# Learned estimates of DFT results for materials that may not exist (not simulated directly)

According to ML-r²SCAN+rVV10 with HSE06 band edges, Pnma NaMgF3(010) on Pnna SnMoO4(010) has a VBO (film − the substrate) of -4.2 eV. According to ML-r²SCAN+rVV10, rock-salt LiF(100) grown on zircon-type ZrSiO<sub>4</sub>(110) (remark: this method failed a lab check) has a work of separation W<sub>sep</sub> of 0.6 J/m^2. At the ML-r²SCAN level, a dilute In solute in Ag (Fm-3m) shows a heat of solution with respect to the pure elemental solute of -0.3 eV. At the ML-r²SCAN+rVV10 level, NbO<sub>4</sub>Tl<sub>3</sub> (010) (Fdd2, #43) shows an IP of 5.5 eV. According to ML-r²SCAN, CaInMgSbSi (P3m1, #156) (temperature: 300) has an average LTC at 300 K excluding isotope scattering, from r2SCAN Boltzmann transport calculations of 2.7 W/mK. At the ML model of a learned potential level, amorphous Si<sub>29.3</sub>Mg<sub>6</sub>O<sub>64.7</sub> shows a mass density of 2.3 g/cm³. According to ML-DD-RSH-CAM, a V<sub>Ca</sub> center in CaNaP (P4/nmm, #129) (remark: further charges may be stable) has a (0/-) CTL above the VBM of 0.6 eV. According to ML-r²SCAN, AgF<sub>3</sub>S (I4<sub>1</sub>/a, #88) has a modulus of elasticity in shear of 6 GPa.